Surrogate-model predictions

Task: estimate the surrogate HSE06 result for a vacancy–Si defect pair (V_O–Si_Ga) in indium gallium zinc oxide InGaZnO₄ [P2/m] (an ordered alloy) (remark: shallow levels aren't counted).
Answer: E_CBM - E(+1/+3) 0.53 eV

Task: estimate the ML-estimated HSE06 result for interstitial vanadium paired with interstitial Ni in baddeleyite-type HfO₂.
Answer: binding energy E_b for Fermi energy at mid-gap (positive if bound) -0.18 eV

Task: estimate the surrogate HSE06 result for a La–B defect pair (La_Si–B_Si) in sinoite (Si₂N₂O) (remark: shallow levels aren't counted).
Answer: E(-2/-1) - E_VBM 2.87 eV

Task: estimate the ML-HSE06 result for a Li–C defect pair (Li_Al–C_Al) in aluminum nitride AlN.
Answer: binding energy E_b for Fermi energy at the conduction band edge (positive if bound) -1.44 eV

Q: What does ML-predicted HSE06 give for a Ge–Fe defect pair (Ge_Zr–Fe_Hf) in hafnium zirconium oxide HfZrO₄ [Pc] (an ordered alloy) (remark: shallow levels aren't counted)?
A: The E_CBM - E(-1/0) is 4.45 eV.

Task: estimate the ML-predicted HSE06 result for a P–Fe defect pair (P_Se–Fe_Zn) in zinc selenide ZnSe (remark: shallow levels aren't counted).
Answer: E(0/+1) - E_VBM 0.19 eV

Task: estimate the ML-HSE06 result for a C–La defect pair (Cᵢ–La_C) in 4H-SiC [P6₃mc].
Answer: binding energy E_b for Fermi energy at the valence band edge (positive if bound) 0.65 eV

Q: What does ML-predicted HSE06 give for Ag on Si's site next to Pd on Si's site in diamond cubic Si [Fd-3m]?
A: The binding energy E_b for (Ag_Si-Pd_Si)⁺¹ formed from Ag_Si⁰ + Pd_Si⁺¹ (positive if bound) is 1.55 eV.

Q: What does estimated HSE06 give for a Te–Cl defect pair (Te_N–Cl_N) in gallium nitride GaN (remark: shallow levels aren't counted)?
A: The E(+1/+3) - E_VBM is 2.62 eV.

Task: estimate the ML-predicted HSE06 result for Geᵢ diffusion in indium phosphide InP (q = +1).
Answer: migration barrier 0.95 eV

Task: estimate the surrogate HSE06 result for Ga on C's site next to interstitial H in C [Fd-3m] (remark: shallow levels aren't counted).
Answer: E(-2/-1) - E_VBM 4.94 eV

Q: What does estimated r²SCAN give for Snᵢ diffusion in zinc telluride ZnTe (q = +4)?
A: The migration barrier is 1.36 eV.